Estimated by a model fitted to DFT

{"formula": "monoclinic ZrO2", "sg": "P21/c", "case": "Fe on Zr's site next to interstitial Co", "xc": "ML-DFT-HSE06", "remark": "shallow levels aren't counted", "transition level below conduction band (-1/-2) [eV]": 0.86}